Neural-network predictions.

ML-r²SCAN run on SrCa2Hf6O15 [Pc] finished: hole mass = 4.0 m_e
ML-r²SCAN run on In2ScY [Fm-3m], (110) slab finished: work function = 3.71 eV
ML-r²SCAN run on W [Im-3m], dilute Pd solute finished: heat of solution from its element = 1.48 eV
ML-r²SCAN run on BP (001)/ErSi interface finished: interface energy = 0.69 J/m²
an ML model of a dielectric-dependent hybrid + spin-orbit coupling run on SrHf0.75Ge0.25O3/LaIn0.25Lu0.75O3 heterojunction on a (001) KNbO3 substrate (remark: this method failed a lab check) finished: hole barrier from the first layer into the second = -0.89 eV
ML-r²SCAN run on Al4MnGd [Cmcm] finished: phonon-limited resistivity at 300 K = 43.3 μΩ cm
ML-r²SCAN run on ThLa2N3 [Immm] finished: shear modulus = 79 GPa